sodium cobalt fluoride Na3CoF6 in #14 by ML-r2SCAN+U (remark: without LO-TO splitting) => top zone-centre optical mode 545 cm^-1
Dy2Cs2Se3S in #8 by ML-DFT (r2SCAN) (remark: without LO-TO splitting) => top zone-centre optical mode 248 cm^-1
terbium tin oxide Tb2SnO5 in #88 by ML-DFT (r2SCAN) (remark: without LO-TO splitting) => top zone-centre optical mode 713 cm^-1
K2SmTe2S7 in #5 by ML-r2SCAN+rVV10 (remark: without LO-TO splitting) => top zone-centre optical mode 415 cm^-1
LiAs12N6H8Br2 in #2 by ML-r2SCAN+rVV10 (remark: without LO-TO splitting) => top zone-centre optical mode 3163 cm^-1
titanium oxide Ti4O7 in #12 by ML-r2SCAN+U (remark: without LO-TO splitting) => top zone-centre optical mode 771 cm^-1
iron niobium molybdenum oxide FeNbMoO6 in #102 by ML-r2SCAN+U (remark: without LO-TO splitting) => top zone-centre optical mode 837 cm^-1
magnesium cadmium platinum oxide MgCdPtO4 in #71 by ML-DFT (r2SCAN) (remark: without LO-TO splitting) => top zone-centre optical mode 659 cm^-1
Nb11O14(AsO4)9 in P-4 by ML-DFT (r2SCAN) (remark: without LO-TO splitting) => top zone-centre optical mode 1038 cm^-1
lanthanum indium cobalt oxide LaInCoO6 in #163 by ML-DFT (r2SCAN) (remark: without LO-TO splitting) => top zone-centre optical mode 683 cm^-1
CuMn2BP4 in #121 by ML-HSE06+D3 (remark: without LO-TO splitting) => top zone-centre optical mode 659 cm^-1
pyrochlore In2Pt2O7 by ML-PBEsol+U (remark: without LO-TO splitting) => top zone-centre optical mode 738 cm^-1